* Zn₆Si₃O₁₁(OH)₂ (No. 2): ML-r²SCAN vl 5.33 km/s